Machine-learning estimates, not calculations

h-BN, O_N-Sb_B complex / ML-predicted HSE06 (remark: shallow levels aren't counted) / +3/+2 ionization level above the VBM 0.63 eV
monoclinic HfO2, single Hf vacancy in the first coordination shell of Te occupying one O site / ML-predicted HSE06 (remark: shallow levels aren't counted) / ε(+4/+2) − E_V 1.59 eV
wurtzite GaN, Sn on Ga's site next to interstitial Ni / ML-estimated HSE06 (remark: shallow levels aren't counted) / +2/+1 level relative to the VBM 1.21 eV
α-Al2O3 [R-3c], one Cl atom in place of a host O atom directly beside Be occupying one Al site / ML-estimated HSE06 (remark: shallow levels aren't counted) / transition level above valence band (+3/+2) 0.04 eV
bulk 2H-MoS2, Ca in place of one Mo atom paired with Mg on the Mo site / estimated HSE06 (remark: shallow levels aren't counted) / energy of the 0/-1 transition above the valence band top 0.4 eV
wurtzite AlN, Hf on Al's site next to Mn on Al's site / surrogate HSE06 (remark: shallow levels aren't counted) / +2/+1 ionization level above the VBM 0.76 eV
3C-SiC, B_Si substitutional defect and Cl substituting for C side by side / ML-predicted HSE06 (remark: shallow levels aren't counted) / position of the +2/+1 level above the VBM 1.91 eV
diamond, extra, interstitial K atom beside interstitial H / ML-estimated HSE06 (remark: shallow levels aren't counted) / E(+2/+1) − E_VBM 0.53 eV